A machine-learned model estimated all of the following values to approximate the stated functional; they are not calculations or measurements. Some random noise has been added.

For a system consisting of an extra Fe atom between lattice sites in the interfacial region of Mg (hcp)/Ge(001) (remark: an idealized interface), the ML-predicted r2SCAN segregation energy is about -1.9 eV.
In the ML-predicted r2SCAN description of the In_Si substitutional defect at the V/Si(110) interface (remark: an idealized interface), the best-site segregation energy is about -1.3 eV.
We consider an interstitial S atom located at the Si(110)/Pt7Cu boundary (remark: an idealized interface), for which the ML-predicted r2SCAN minimum segregation energy (interface minus semiconductor interior, at the most favourable site) is -2.0 eV.
The ML-predicted r2SCAN prediction for the dopant segregation energy (best interface site relative to the semiconductor interior, negative if the interface is preferred) of substitutional C on the Si site located at the Si(001)/amorphous Al0.6Nd0.4O1.5 boundary (remark: an idealized interface; a learned potential made the glass) is -0.9 eV.
The predicted minimum segregation energy (interface minus semiconductor interior, at the most favourable site) for In on a host lattice site located at the Si(110)/Pd2Ga boundary (remark: an idealized interface), using ML-predicted r2SCAN, is -1.3 eV.
Turning to interstitial Ag at the junction of CoSi2 and Si(110) (remark: an idealized interface), the ML-predicted r2SCAN interface segregation energy amounts to -1.2 eV.
Method: ML-predicted r2SCAN; property: segregation energy (final minus initial energy as the dopant leaves the semiconductor interior for the best interface site); structure: the Sc/Ge(001) interface with Al on the Ge sublattice (remark: an idealized interface); value: -0.8 eV.
The predicted segregation energy per dopant atom for In on a host lattice site at the plane of contact between amorphous Zr0.8Sc0.2O1.9 and Ge(001) (remark: an idealized interface; a learned potential made the glass), using ML-predicted r2SCAN, is -0.43 eV.
As for the Ag interstitial at the interface between Pt2Si and SiGe(110) (remark: an idealized interface), the dopant segregation energy (best interface site relative to the semiconductor interior, negative if the interface is preferred) with ML-predicted r2SCAN comes out at -2.21 eV.
Result for Mg at a site normally held by Si where Au meets Si(111) (remark: an idealized interface), ML-predicted r2SCAN level, interfacial segregation energy: -4.2 eV.
